Surrogate-model predictions (not calculations)

At the ML-r2SCAN+rVV10 level, the (102) NaThSb2 surface (P4/nmm) shows a surface energy of 0.77 J/m².

At the ML-r2SCAN with HSE06 band edges level, Cl on O's site in Lu2Si2O7 (C2/m) (in the growth that favours it most) (remark: further charges may be stable) shows a formation energy with Fermi level in mid gap of 1.38 eV.

At the ML-r²SCAN level, RbLiMo2O7 (P-1) shows an electronic permittivity by r2SCAN of 3.01.

At the ML-GGA-PBEsol level, the (100) ordered Mg0.375Zn0.625 surface (Cmmm) shows a surface energy of 0.84 J/m².

According to ML-HSE, ordered CuAlS1.5Se0.5 (C2) has a predicted band gap of 2.86 eV.

According to ML-r²SCAN, ScNi3Pt4 (I4/mmm) has a shear modulus of 88 GPa.

At the ML-r2SCAN+rVV10 level, monolayer BiOCl on ZrTe2 shows a unrelaxed work of separation of 0.21 J/m².

At the ML-HSE06 on a learned potential's paths level, Mg migration by the vacancy mechanism in Mg3V2O8 (Cmce) (charge: 2, path: the easiest) shows a migration barrier of 1.09 eV.

According to ML-r2SCAN+rVV10, Si0.65Al0.35O0.713N0.742 glass (remark: a learned potential made the glass) has a Young's modulus of 178 GPa.

According to ML-r2SCAN+rVV10, CuSc2 (P-3m1) has a bulk modulus of 77 GPa.

At the ML-r2SCAN+rVV10 level, CsNb3Au2Se4O16 (P21/c) shows a formation energy of -1.67 eV per atom.

At the ML-r2SCAN with HSE06 band edges level, a Co dopant on an O site (Co_O) in BaSi2O5 (C2/c) (in the growth environment that most promotes this defect) (remark: further charges may be stable) shows a formation energy with Fermi level in mid gap of 2.83 eV.

According to ML-r²SCAN, SbP (Fm-3m) has a bulk modulus of 79 GPa.

According to ML-r²SCAN, Ga and V on each other's sites in Ta3VGa3 (I-4) (charge: 0) has an energy to exchange two nearby atoms of 1.37 eV.

At the ML-r2SCAN+rVV10 level, 61Al2O3·39Ta2O5 glass (remark: a learned potential made the glass) shows a Young's modulus of 123 GPa.

According to an ML model of a dielectric-dependent hybrid with spin–orbit coupling, SrHf0.75Ti0.25O3/Ba0.5Sr0.5HfO3 on KNbO3(001) (remark: this method failed a lab check) has a hole barrier from the first layer into the second of 0.15 eV.